Surrogate-model predictions

1. ZrW2(111)/PmPo(100): ML-estimated r2SCAN+rVV10 work of separation 2.54 J/m²
2. Fm-3m Rh(100) on P-3m1 HfS2(0001): ML-estimated r2SCAN+rVV10 (remark: this method failed a lab check: work of separation) work of separation 1.64 J/m²
3. WP2(010)/TiSi2(001) [Fddd]: ML-estimated r2SCAN+rVV10 work of separation 2 J/m²
4. MoP(10-10)/RbHoSe2(11-20): ML-estimated r2SCAN+rVV10 (remark: this method failed a lab check: work of separation) work of separation 0.78 J/m²
5. Ti(10-11)/BaMg2As2(0001): ML-estimated r2SCAN+rVV10 (remark: this method failed a lab check: work of separation) work of separation 1.83 J/m²
6. Ta5Ge3(110)/AgInTe2(110): ML-estimated r2SCAN+rVV10 (remark: this method failed a lab check: work of separation) work of separation 2.07 J/m²
7. Ti(10-10)/Ta5Si3(211): ML-estimated r2SCAN+rVV10 work of separation 4.51 J/m²
8. ZrSi(001)/Ir(111): ML-estimated r2SCAN+rVV10 work of separation 4.62 J/m²